ML estimates for possibly hypothetical materials.

ML-r2SCAN+rVV10 run on amorphous Sb₄₈Se₁₅S₃₇ (remark: a learned potential made the glass) finished: Young's modulus = 21 GPa
ML-r2SCAN+rVV10 run on Cs₂Be₃S₄ (cesium beryllium sulfide) [No. 72] finished: electron effective mass = 0.6 m_e
ML-HSE06 run on K₄W₃Mo₃O₂₀ (potassium tungsten molybdenum oxide) [No. 11] finished: predicted energy gap = 4.3 eV
ML-r2SCAN+rVV10 run on amorphous Al45P28Ta27 oxide (remark: a learned potential made the glass) finished: density ρ = 4.2 g/cm³
ML-r2SCAN run on VRuSi₄ (vanadium ruthenium silicide) [No. 11], (0 0 1) facet finished: workfunction = 4.6 eV
an ML model of a dielectric-dependent hybrid + SOC run on junction between β-Al₀.₂₅In₀.₂₅Ga₁.₅O₃ and β-(AlₓGa₁₋ₓ)₂O₃ (x = 0.75), coherently strained to (001)-oriented β-In₀.₂₅Ga₁.₇₅O₃ (remark: this method failed a lab check) finished: conduction band step from β-Al₀.₂₅In₀.₂₅Ga₁.₅O₃ to β-Al₁.₅Ga₀.₅O₃ = 1.1 eV
ML-r2SCAN run on PbSiO₃ [No. 19] finished: mean κ_lat at 300 K with no phonon–isotope scattering (r2SCAN phonon BTE) = 1.2 W m⁻¹ K⁻¹
ML-HSE06 + SOC run on InAs/In0.5Ga0.5As on InP0.625Sb0.375(001) (remark: this method failed a lab check) finished: valence band step from In₀.₅Ga₀.₅As to InAs = -0.2 eV
ML-r2SCAN run on Sc-Cu-Tl compound Sc₄CuTl₃ [No. 162] finished: predicted energy gap = 0.0 eV
ML-HSE06 run on Na₂AgAuCl₆ (sodium silver gold chloride) [No. 139] finished: electronic dielectric constant = 6.5
ML-r2SCAN run on amorphous W67Zr22Fe11 (remark: a learned potential made the glass) finished: energy of formation ΔEf = 0.3 eV atom⁻¹
ML-r2SCAN+rVV10 with HSE06 band edges run on Fm-3m SrTe(100) on F-43m InP(111)B, fit 2 finished: valence band step from InP to SrTe = -0.3 eV
ML-r2SCAN+rVV10 run on MoSi₂(101)/Bi₄Se₃(0001) stack (remark: this method failed a lab check) finished: work of separation = 0.9 J/m^2
ML-r2SCANh run on K7TlNb8O16F16 [P1] finished: static dielectric constant = 23
ML-r2SCAN+rVV10 run on Rb₃AuSe₂ (rubidium gold selenide) [No. 167], (01-12) facet finished: VBM depth below vacuum = 3.3 eV
ML-r2SCAN run on Ti₃MoC₄ (titanium molybdenum carbide) [No. 166], (10-14) facet finished: workfunction = 4.0 eV
ML-r2SCAN run on Cs₂SmYS₄ (cesium samarium yttrium sulfide) [No. 51], (0 0 1) facet finished: surface formation energy = 0.3 J/m^2
an ML model of a learned potential run on amorphous (SiO₂)₀.₈₇(Sc₂O₃)₀.₀₆₈(Y₂O₃)₀.₀₆₂ finished: density ρ = 2.6 g/cm³
ML-r2SCAN with HSE06 band edges run on AgGa(SeO₄)₂ [No. 12], interstitial oxygen (Oᵢ) (remark: further charges may be stable) finished: trap level Et − Ev (+/0) = 1.3 eV
ML-RPBE run on Zr₅Si₃ (zirconium silicide) [No. 193], (11-20) facet finished: DFT-RPBE OH adsorption energy = -2.3 eV
ML-r2SCAN+rVV10 with HSE06 band edges run on Na₃NbTe₄ (sodium niobium telluride) [No. 215], fluorine substituting for tellurium (F(Te)), growth conditions most conducive to defect formation (remark: further charges may be stable) finished: formation energy with the Fermi level at midgap = 1.9 eV
ML-r2SCAN run on DyAl₃C₃ (dysprosium aluminum carbide) [No. 160], neutral vacancy on the carbon sublattice (V(C)), carbon chemical potential at its upper limit finished: ΔEf = 1.4 eV
ML-PBEsol + SOC run on B₄P₃ [No. 166] finished: bulk resistivity at room temperature = 10 micro-ohm cm
ML-r2SCAN run on a-SiO₂/a-HfO₂ (oxide layer: 75% Pm + 25% Ti) (remark: a learned potential made the glass; this method failed a lab check; the HfO2 is largely crystalline) finished: shift in threshold voltage = -0.41 V
an ML model of a dielectric-dependent hybrid + SOC run on LaScO3/La0.5Y0.5ScO3 on Ba0.5Sr0.5ZrO3(001) (remark: this method failed a lab check) finished: valence band step from La₀.₅Y₀.₅ScO₃ to LaScO₃ = 0.0 eV
ML-r2SCAN run on LaYMg6 [P-6m2] finished: ΔHf = -0.1 eV atom⁻¹
ML-r2SCAN+rVV10 run on CaBi3 [Pm-3m], Bi and Ca on each other's sites, charge: 0 finished: swap energy ΔE_swap for two nearby atoms = 1.6 eV
ML-r2SCAN run on a-SiO₂/a-HfO₂ (oxide layer: 50% Ac + 50% Te) (remark: a learned potential made the glass; this method failed a lab check; the HfO2 is largely crystalline) finished: shift in threshold voltage = -0.66 V
ML-r2SCAN run on V₃Pd₂C₂ (vanadium palladium carbide) [No. 166] finished: ΔHf = -0.5 eV atom⁻¹
ML-r2SCAN run on CrFeB (chromium iron boride) [No. 46], (0 1 3) facet finished: workfunction = 4.5 eV
ML-HSE06 run on Ag₂GaAlTe₄ (silver gallium aluminum telluride) [No. 82], vacancy on the aluminum sublattice (V(Al)) (remark: further charges may be stable) finished: acceptor ionization energy (0/−) = 0.3 eV
ML-r2SCAN+rVV10 with HSE06 band edges run on P63/mmc Tl(10-10) on F-43m TaRuSb(100) (remark: this method failed a lab check) finished: electron Schottky barrier = 0.4 eV